Machine-learning estimates, not calculations

titanium(10-11) grown on CaGa4O7(110)
functional: ML-predicted r2SCAN+rVV10
remark: this method failed a lab check: work of separation
interfacial work of separation: 3.25 J/m^2

triiron aluminide (100) grown on diplatinum silicide (101)
functional: ML-predicted r2SCAN+rVV10
interfacial work of separation: 3.48 J/m^2

Zr3AlN(001) grown on YNi2(111)
functional: ML-predicted r2SCAN+rVV10
interfacial work of separation: 2.86 J/m^2

ZrW2(111) grown on SrSi6N8(010)
functional: ML-predicted r2SCAN+rVV10
remark: this method failed a lab check: work of separation
interfacial work of separation: 3.33 J/m^2

Pm-3m TmAu(110) on P213 RuGe(110)
functional: ML-predicted r2SCAN+rVV10
remark: this method failed a lab check: work of separation
interfacial work of separation: 3.15 J/m^2

zirconium(0001) grown on cubic tantalum nitride (100)
functional: ML-predicted r2SCAN+rVV10
interfacial work of separation: 3.53 J/m^2

scandium monoselenide (100) grown on Ba2OTe(001)
functional: ML-predicted r2SCAN+rVV10
remark: this method failed a lab check: work of separation
interfacial work of separation: 0.29 J/m^2

Cu3Au(111) coating on niobium monoboride (111) (CrB structure)
functional: ML-predicted r2SCAN+rVV10
remark: this method has passed no lab check, and failed one on pairs that react
interfacial work of separation: 3.34 J/m^2